Surrogate-model predictions

ML-estimated r2SCAN+rVV10 gives Fm-3m Li2Te(110) on F-43m YPtSb(110) an ideal work of separation (W$_{sep}$) of 1.11 J/m^2.
ML-estimated r2SCAN+rVV10 gives Re(0001) on top of ZrC(110) (remark: this method has passed no lab check, and failed one on pairs that react) a separation work of 4.92 J/m^2.
ML-estimated r2SCAN+rVV10 predicts that TiC(100) (Fm$\bar{3}$m) grown on Sc$_2$C(01$\bar{1}$1) (P$\bar{3}$m1) has an ideal work of separation (W$_{sep}$) of 2.47 J/m^2.
ML-estimated r2SCAN+rVV10 predicts that Sc(0001) on top of CaO(110) (remark: this method failed a lab check: a work of adhesion's change between two substrates) has a separation work of 1.86 J/m^2.
ML-estimated r2SCAN+rVV10 gives ScRh$_3$(100) (Pm$\bar{3}$m) grown on MgCu$_2$(110) (Fd$\bar{3}$m) an ideal work of separation (W$_{sep}$) of 3.98 J/m^2.
ML-estimated r2SCAN+rVV10 gives ScS(100) (Fm$\bar{3}$m) grown on HfSi$_2$(021) (Cmcm) an ideal work of separation (W$_{sep}$) of 1.3 J/m^2.
ML-estimated r2SCAN+rVV10 predicts that Mo(100) (Im$\bar{3}$m) grown on Ba$_3$P$_4$(010) (Fdd2) (remark: this method failed a lab check: work of separation) has an ideal work of separation (W$_{sep}$) of 2.26 J/m^2.
ML-estimated r2SCAN+rVV10 gives Pr$_2$O$_3$(01$\bar{1}$1) (P$\bar{3}$m1) grown on Bi$_2$O$_2$Te(101) (I4/mmm) an ideal work of separation (W$_{sep}$) of 1.11 J/m^2.